compound, space group, functional, result
AlCuCl3F3, R-3, ML-DFT (r2SCAN), E_coh 3.79 eV per atom
tetragonal Ba₃Sr₂Zn₄Rh₂, I4̄m2, ML-DFT (r2SCAN), unscreened free-carrier plasma energy ħω_p 2.42 eV